Surrogate-model predictions

Compound; Space group; System; Functional; Result
sapphire (Al2O3); -; Zr_Al substitutional defect with one Se atom in place of a host O atom as its nearest neighbour; ML-HSE06; equilibrium binding energy at the conduction band's bottom 0.86 eV
4H-SiC; P63mc; 1NN complex of Ti occupying one Si site with Ti occupying one Si site; ML-estimated HSE06; charge-neutral pair binding energy 0.11 eV
monoclinic HfO2; P21/c; single C atom replacing O as a nearest neighbour of an extra Fe atom between lattice sites; surrogate HSE06; pair binding energy for a Fermi level at the conduction band's bottom 0.24 eV